ML estimates for possibly hypothetical materials:

With ML-r²SCAN+rVV10, we obtain for glassy Hf0.6Al0.25Si0.15Ox (remark: a learned potential made the glass) a density of 7.11 g/cm³. Calculations on amorphous Te79Bi21 oxide with ML-r²SCAN+rVV10 (remark: a learned potential made the glass) yield a density of 6.22 g/cm³. With ML-r²SCAN+rVV10, we obtain for a-Hf0.84Ge0.16O2 (remark: a learned potential made the glass) a density of 8.65 g/cm³. Calculations on amorphous Al59Zr26Hf10Y5 oxynitride with 12% N with ML-r²SCAN+rVV10 (remark: a learned potential made the glass) yield a density of 4.76 g/cm³. With ML-r²SCAN+rVV10, we obtain for amorphous Al69Zr31 oxide (remark: a learned potential made the glass) a density of 4.03 g/cm³. With ML-r²SCAN+rVV10, we obtain for a-Ge0.68Ca0.17Bi0.1Ga0.05O1.755 (remark: a learned potential made the glass) a density of 4.50 g/cm³. Calculations on amorphous Ta60Ni29Al6Hf5 oxide with ML-r²SCAN+rVV10 (remark: a learned potential made the glass) yield a density of 7.33 g/cm³. Calculations on a-AlSiHfOxNy (Al:Si:Hf = 49:28:23, O:N = 55:45) with ML-r²SCAN+rVV10 (remark: a learned potential made the glass) yield a density of 4.94 g/cm³. Calculations on a-P0.04Te0.2S0.76 with ML-r²SCAN+rVV10 (remark: a learned potential made the glass) yield a density of 2.98 g/cm³. With ML-r²SCAN+rVV10, we obtain for amorphous Zr89Lu11 oxide (remark: a learned potential made the glass) a density of 5.93 g/cm³. Calculations on a-Ge0.25As0.32Te0.22Se0.21 with ML-r²SCAN+rVV10 (remark: a learned potential made the glass) yield a density of 4.90 g/cm³. With ML-r²SCAN, we obtain for amorphous Co0.7Fe0.18Ga0.05B0.07 alloy (remark: a learned potential made the glass) a density of 8.43 g/cm³. With ML-r²SCAN+rVV10, we obtain for a-SiScAlOxNy (Si:Sc:Al = 64:24:12, O:N = 71:29) (remark: a learned potential made the glass) a density of 2.95 g/cm³. Calculations on a-Sn0.8Hf0.13Zn0.07O1.93 with ML-r²SCAN+rVV10 (remark: a learned potential made the glass) yield a density of 6.92 g/cm³. Calculations on amorphous Ta55Al45 oxynitride with 13% N with ML-r²SCAN+rVV10 (remark: a learned potential made the glass) yield a density of 6.47 g/cm³. With ML-r²SCAN+rVV10, we obtain for a-Sn0.08Ge0.31Te0.36Se0.25 (remark: a learned potential made the glass) a density of 5.21 g/cm³.